Ga32O47Te (space group C2), (100) facet by ML-r2SCAN meta-GGA => surface energy 0.95 J/m2
NaTmZrSe4 (space group P2/c), temperature: 300 by ML-r2SCAN+rVV10 => mean lattice thermal conductivity with one isotope of each element at 300 K by the Boltzmann equation in r2SCAN 1.96 W/(m K)
Gd2V2O7 (space group Fd-3m), (111) facet by an ML model of the study of adsorption in HSE06+D4 (starting from r2SCAN's structures) => adsorption energy of NH3 by HSE06+D4 -0.92 eV
CdGa2La3 (space group Cm) by ML-r2SCAN meta-GGA => bulk modulus 48.1 GPa
Ru (space group P63/mmc), dilute Pt solute by ML-r2SCAN meta-GGA => heat of solution from its element 0.10 eV
Ca5Sb3 on F-terminated diamond(111) by ML-r2SCAN with HSE06 band edges (remark: this method failed a lab check) => electron barrier 0.53 eV
Sr7FeO8 (space group I4/mmm) by ML-r2SCAN+U => estimated band gap 2.57 eV
Y2ThO4ClF (space group P-3m1), (10-10) facet by ML-r2SCAN+rVV10 => surface energy 1.06 J/m2
Ta3Cu/a-ZrO2 gate stack by ML-r2SCAN meta-GGA (remark: a learned potential made the glass) => unrelaxed work of separation 3.17 J/m²
AlP0.5625As0.4375–Ga0.75In0.25As heterointerface, coherently strained to (110)-oriented Al0.9375Ga0.0625P by ML-HSE06+SOC (remark: this method failed a lab check) => electron barrier from the first layer into the second 0.08 eV
Cs2AlHF4 (space group Pnma) by ML-r2SCAN meta-GGA (remark: without LO-TO splitting) => highest zone-center phonon 1308 cm-1
a-SiO2/a-HfO2 (oxide layer: 75% Li + 25% Y) by ML-r2SCAN meta-GGA (remark: a learned potential made the glass; this method failed a lab check; the HfO2 is largely crystalline) => threshold shift -0.757 V